ML-estimated total thermal conductivity of PbZnCl$_6$ is 0.0100 W/(cm K) at RT.

ML-estimated coefficient of linear thermal expansion of CeGe3Rb2Si6Ti is 13.7 10⁻⁶/K at RT.

ML-estimated bulk modulus K of CsAlTe2 is 13.1 GPa at RT.

ML-estimated total thermal conductivity of Ba3Tm2S6 is 0.0075 W/(cm K) at RT.